## IrCuZnLu₄O₉ in Imma
ML-hybrid DFT (HSE06) results
electronic polarisability: 26 Å³ per formula unit